At the ML-DFT (r2SCAN) level, Si6Al2Sn (No. 12) shows a shear modulus of 48 GPa.